Estimates for ideal, clean interfaces

With ML-predicted r2SCAN+rVV10, we obtain for tetragonal Ta₅Si₃(110) grown on orthorhombic Sr₂SnS₄(100) (remark: this method failed a lab check: work of separation) an interface separation energy of 2.21 J m-2.